Values estimated by a neural network for real and hypothetical materials:

ML-r2SCAN run on Al3YC3 in P63/mmc finished: effective mass of holes in the c direction = 0.168 mₑ